Surrogate-model predictions

formula; functional; remark; work of separation [J/m²]
film of SrGa4 (112) (I4/mmm) on YMg (100) (Pm-3m); estimated r2SCAN+rVV10; -; 2.13
film of LaGaO3 (110) (Pnma) on Ta2O5 (100) (C2/c); estimated r2SCAN+rVV10; -; 1.73
film of Hf (0001) (P6_3/mmc) on Ge (110) (Fd-3m); estimated r2SCAN+rVV10; this method failed a lab check: work of separation; 3.32
Fm-3m Pd(111) on Pbca HfO2(010); estimated r2SCAN+rVV10; this method failed a lab check: work of separation; 1.55
Cmcm HfGe2(021) on Fm-3m NiSi2(110); estimated r2SCAN+rVV10; -; 1.64
film of MoP (10-10) (P-6m2) on Sr3SnO (100) (Pm-3m); estimated r2SCAN+rVV10; -; 2.11
film of TiN (001) on Ti-terminated Ti5Si3 (0001) (Mn5Si3 structure); estimated r2SCAN+rVV10; this method has passed no lab check, and failed one on pairs that react; 2.24
film of Ti2AlC (0001) (P6_3/mmc) on OsP2 (010) (Pnnm); estimated r2SCAN+rVV10; this method failed a lab check: work of separation; 5.54
P63/mmc Hf(10-11) on Pm-3m HfRu(100); estimated r2SCAN+rVV10; -; 5.71
Fm-3m ThO2(110) on Pnma Sb2Se3(100); estimated r2SCAN+rVV10; -; 0.44
film of SmSI (0001) (R-3m) on GeSe (100) (Pnma); estimated r2SCAN+rVV10; -; 0.22
Fm-3m Cu(100) on R-3m PdCoO2(0001); estimated r2SCAN+rVV10; -; 4.52